Learned estimates of DFT results for materials that may not exist (not first-principles results).

formula; symmetry; system; functional; result
FeB (iron monoboride); I4₁/amd; (112) face; an ML model of the study of adsorption in HSE06+D4 (starting from r2SCAN's structures); energy change on hydrogen adsorption using the HSE06 hybrid functional with Grimme's D4 dispersion -0.41 eV
Ta14NbSn; Cmmm; (001) surface; ML-RPBE; hydrogen adsorption energy calculated with the RPBE functional -0.91 eV
Ca₃Ti₂O₇ (112); I4/mmm; -; ML-RPBE; oxygen adsorption energy calculated with the RPBE functional 2.12 eV
Hf5Co3Ge25Rh2; P4/mmm; (001) surface; ML-RPBE; E_ads of HCOO (RPBE) -0.73 eV
Mn2Co4GeSi; P4/mmm; (101) surface; an ML model of the study of adsorption in HSE06+D4 (starting from r2SCAN's structures); energy change on hydrogen adsorption using the HSE06 hybrid functional with Grimme's D4 dispersion -0.98 eV
GaAl₄B₆ (131); Amm2; -; an ML model of the study of adsorption in HSE06+D4 (starting from r2SCAN's structures); energy change on oxygen adsorption using the HSE06 hybrid functional with Grimme's D4 dispersion -2.01 eV
Hf₂Ta₃Sc₄ (100); P2₁/c; -; ML-RPBE; oxygen adsorption energy calculated with the RPBE functional -3.16 eV
Ba₄Hf₃O₁₀ (001); I4/mmm; -; ML-RPBE; E_ads of OOH (RPBE) 3.92 eV